Surrogate-model predictions

When Pt(111) on ZrSiO4(100) (zircon structure) is calculated with estimated r2SCAN+rVV10 (remark: this method failed a lab check: a work of adhesion's change between two substrates), the ideal work of separation (W_sep) is 0.99 J m⁻².